| crystal | space group | method | elastic constant C44 [GPa] |
|---|---|---|---|
| scandium rhodium palladium boride (Sc₂Rh₄Pd₂B) | No. 139 | ML-r²SCAN | 82.0 |
| Pt-Cu-Zn compound Pt₃Cu₂Zn | No. 164 | ML-r²SCAN | 50.3 |
| titanium tungsten germanide (TiWGe) | No. 63 | ML-r²SCAN | 92.6 |
| calcium yttrium tin oxide (Ca₄YSn₃O₁₂) | No. 229 | ML-r²SCAN | 61.0 |
| Y3MoN3 | P4332 | ML-r2SCAN+rVV10 | 98.2 |
| Ti6BSb2 | P-62m | ML-r²SCAN | 94.5 |
| Er₂SiS | No. 166 | ML-r²SCAN | 68.0 |
| manganese gold oxide (Mn₂Au₂O₅) | No. 156 | ML-r²SCAN | 16.6 |